Surrogate-model predictions for possibly hypothetical materials

When SnBa on amorphous SiO2 is calculated with ML-DFT-r2SCAN (remark: a learned potential made the glass), the unrelaxed work of adhesion is 1.62 J/m^2.
We ran ML-DFT-r2SCAN on the amorphous ZrO2/Rh3Ir interface, with 2 O/nm² at the interface (remark: a learned potential made the glass) and found that its unrelaxed work of adhesion is 2.02 J/m^2.
When the amorphous HfO2/MoRh interface is calculated with ML-DFT-r2SCAN (remark: a learned potential made the glass), the unrelaxed work of adhesion is 2.41 J/m^2.
When the amorphous ZrO2/crystalline Zr3MoC4 interface is calculated with ML-DFT-r2SCAN (remark: a learned potential made the glass), the unrelaxed work of adhesion is 2.07 J/m^2.
We ran ML-DFT-r2SCAN on the amorphous HfO2/crystalline Hf3ZrN4 interface, with 2 O/nm² at the interface (remark: a learned potential made the glass) and found that its unrelaxed work of adhesion is 4.29 J/m^2.
When the amorphous Al2O3/crystalline MoZrC2 interface, with 2 O/nm² at the interface is calculated with ML-DFT-r2SCAN (remark: a learned potential made the glass), the unrelaxed work of adhesion is 2.89 J/m^2.
When the amorphous Al2O3/crystalline W3TaC4 interface is calculated with ML-DFT-r2SCAN (remark: a learned potential made the glass), the unrelaxed work of adhesion is 1.25 J/m^2.
When the amorphous ZrO2/V3Pt interface, with 7 O/nm² at the interface is calculated with ML-DFT-r2SCAN (remark: a learned potential made the glass), the unrelaxed work of adhesion is 3.15 J/m^2.
We ran ML-DFT-r2SCAN on the amorphous SiO2/largely disordered MoZr interface (remark: a learned potential made the glass) and found that its unrelaxed work of adhesion is 3.21 J/m^2.
We ran ML-DFT-r2SCAN on VTc on amorphous HfO2 (remark: a learned potential made the glass) and found that its unrelaxed work of adhesion is 2.93 J/m^2.
When the amorphous HfO2/largely disordered LaTi interface is calculated with ML-DFT-r2SCAN (remark: a learned potential made the glass), the unrelaxed work of adhesion is 3.74 J/m^2.
We ran ML-DFT-r2SCAN on the amorphous Al2O3/BaCu interface (remark: a learned potential made the glass) and found that its unrelaxed work of adhesion is 2.09 J/m^2.
We ran ML-DFT-r2SCAN on Zn3Mo on amorphous HfSiO4 (remark: a learned potential made the glass) and found that its unrelaxed work of adhesion is 0.58 J/m^2.
We ran ML-DFT-r2SCAN on crystalline ReTiC2 on amorphous ZrO2 with 4.5 O/nm² between them (remark: a learned potential made the glass) and found that its unrelaxed work of adhesion is 3.52 J/m^2.
When Pd3W on amorphous HfO2 is calculated with ML-DFT-r2SCAN (remark: a learned potential made the glass), the unrelaxed work of adhesion is 1.25 J/m^2.
We ran ML-DFT-r2SCAN on the amorphous ZrO2/Hf3Sn interface, with 7 O/nm² at the interface (remark: a learned potential made the glass) and found that its unrelaxed work of adhesion is 3.55 J/m^2.
We ran ML-DFT-r2SCAN on the amorphous Al2O3/La3Mo interface (remark: a learned potential made the glass) and found that its unrelaxed work of adhesion is 2.89 J/m^2.
We ran ML-DFT-r2SCAN on the amorphous HfSiO4/Sn3Be interface (remark: a learned potential made the glass) and found that its unrelaxed work of adhesion is 0.61 J/m^2.
We ran ML-DFT-r2SCAN on the amorphous Al2O3/Re3Mn interface (remark: a learned potential made the glass) and found that its unrelaxed work of adhesion is 2.29 J/m^2.
When crystalline V3TaN4 on amorphous Al2O3 with 4.5 O/nm² between them is calculated with ML-DFT-r2SCAN (remark: a learned potential made the glass), the unrelaxed work of adhesion is 3.02 J/m^2.
When the amorphous HfO2/Sn3Pt interface is calculated with ML-DFT-r2SCAN (remark: a learned potential made the glass), the unrelaxed work of adhesion is 0.47 J/m^2.
We ran ML-DFT-r2SCAN on the amorphous SiO2/crystalline W3HfN4 interface (remark: a learned potential made the glass) and found that its unrelaxed work of adhesion is 0.73 J/m^2.
When the amorphous ZrO2/largely disordered NiZr interface is calculated with ML-DFT-r2SCAN (remark: a learned potential made the glass), the unrelaxed work of adhesion is 4.23 J/m^2.
When the amorphous ZrO2/crystalline V3ReC4 interface is calculated with ML-DFT-r2SCAN (remark: a learned potential made the glass), the unrelaxed work of adhesion is 1.39 J/m^2.